Estimates, from a fitted model

Columns: ML-estimated enthalpy of formation [eV/atom]; ML-estimated Debye temperature [kelvins]; ML-estimated volume per atom [Å³ per atom]; ML-estimated melting point [K]
BaBi15H4I5O23: -1.27, 193, 18.41, 1100
Mn3Si4: -0.29, 700, 12.05, 1500
TiGa2F2O4: -2.78, 559, 10.94, 1500
Cd0.99Pb0.01H2O2: -1.15, 312, 9.92, 860
Nd2Ge2O7: -2.90, 435, 13.26, 1700
Ge4Sb2Te7 (GST-427): -0.19, 194, 28.7, 800
SmOs2: -0.21, 232, 18.29, 2300
GaCl: -0.92, 192, 25.6, 440
MnAgF3: -2.23, 294, 13.44, 1000
Zn2FeCr3Te8: -0.41, 209, 25.6, 1200
Se5Co: -0.18, 216, 22.5, 720
Cs4C60: 0.00, 660, 10.54, 2100
cubic Ce0.45Eu0.55O1.925 (Fm-3m): -3.58, 409, 13.39, 2600
TbOF: -4.21, 405, 13.45, 2400
Ti2RhCo: -0.61, 360, 14.08, 1700
NaBrCl2: -1.10, 158, 27.4, 370
trigonal Mn(AlH4)2 (P-3m1): -0.06, 468, 10.27, 690
Rb2SnF6 (rubidium hexafluorostannate): -2.97, 218, 16.94, 980
KCoCl3: -1.56, 212, 24.3, 730
Br2CuH4O2: -0.86, 223, 13.76, 500
NaH2FO: -1.82, 382, 10.34, 570
Zr5In3: -0.42, 266, 22.6, 1800
rhombohedral LiSi2 (R-3m): -0.12, 550, 17.03, 1100
BiCo3: 0.15, 251, 14.10, 1200
DyCr2: 0.08, 267, 17.73, 1600
TiAl2.4Co0.6: -0.49, 545, 14.80, 1600
ZrSe1.5Te0.5: -1.39, 208, 26.2, 1600
ZnCrO4 (zinc chromate): -1.72, 435, 12.48, 1100
GdGa3: -0.58, 256, 19.51, 1400
Hf5Al3: -0.37, 293, 19.85, 2000
RbSbF4 (I4/mcm): -2.63, 188, 18.64, 620
Be2Zn3Te4Se: -0.59, 266, 24.3, 1500